ML estimates for materials that may not exist.

With ML-r2SCAN+rVV10, we obtain for TiSb2(110) (I4/mcm) on top of LaCuO3(10-14) (R-3c) (remark: this method failed a lab check) a work of separation per unit area of 4.1 J m⁻².

With ML-r2SCAN+rVV10, we obtain for amorphous Ti47Hf38Al15 oxide (remark: a learned potential made the glass) a Young's modulus of elasticity of 137 GPa.